# Approximate values from a learned model for possibly hypothetical materials

| Crystal | Symmetry | Functional | Remark | Result |
|---|---|---|---|---|
| amorphous Er0.7La0.3O0.91N0.39 on Ge | - | ML-r2SCAN with hybrid band edges | a learned potential made the glass; this method failed a lab check; 4f levels left out | conduction-band edge of Er0.7La0.3O0.91N0.39 above that of Ge 1.8 eV |
| Ba6Al6Sn3O20 | Cm | ML-PBE0 | - | ΔHf -2.8 eV atom⁻¹ |
| calcium cobalt tin germanide (Ca2Co4SnGe3) | P6/mmm, No. 191 | ML-r2SCAN | - | estimated band gap Eg 0.0 eV |
| C4H8Br2CdO4Ba2 | P-1 | ML-r2SCAN+rVV10 | - | shear modulus 11 GPa |
| Na2Ge5Te4AsP2 | P1 | ML-r2SCAN | without LO-TO splitting | maximum zone-center phonon frequency (no LO-TO splitting) 360 cm^-1 |
| HgxCd1−xTe (x = 0.4375)/HgxMg1−xTe (x = 0.25) heterostructure on CdTe(001) | - | ML-HSE06 + spin-orbit coupling | this method failed a lab check | valence-band edge of Hg0.4375Cd0.5625Te above that of Hg0.25Mg0.75Te 0.5 eV |
| Tb2O3 | C2/m | ML-r2SCAN | without LO-TO splitting | maximum zone-center phonon frequency (no LO-TO splitting) 604 cm^-1 |
| RbBiP2O7 (110) | P4_122, No. 91 | ML-r2SCAN | - | IP 6.2 eV |